Machine-learning estimates for real and hypothetical materials (not simulated directly):

compound & space group & method & result \\
\hline
CuNa2K3F9 & P-3m1 & ML-DFT (r2SCAN) & spontaneous magnetization 0.070 T \\
MgCa2BaSi2O8 & P-3 & ML-DFT (r2SCAN) & lattice contribution to the static dielectric constant 9.2 \\
Rh21Fe5Tl2Y & R3 & ML-DFT (r2SCAN) & TD derived from the average phonon frequency 301 K \\
Ga2MgLa & P4/mmm & ML-DFT (r2SCAN) & solar absorptance of an opaque sample 33.0 % \\
In0.5Ga0.5As/In0.25Al0.625Ga0.125As, coherently strained to (001)-oriented GaSb & - & ML-HSE06 + SOC & estimated energy gap of the second layer 0.99 eV \\
YCuSr & C2/m & ML-DFT (r2SCAN) & hyperbolic window width 0.000 eV \\
W3Sr4SO16 & P-1 & ML-r2SCANh, of the electrons alone, at long wavelengths & refraction index 1.79 \\
Ca4PdLi & P21/m & ML-DFT (r2SCAN) & minimum unscreened plasma energy over polarizations 3.07 eV \\